Estimated by a model fitted to DFT

rhombohedral Cs2O(0001) with an orthorhombic YGe(001) overlayer; ML-predicted r2SCAN+rVV10 (remark: this method failed a lab check: work of separation); work of separation 0.33 J/m²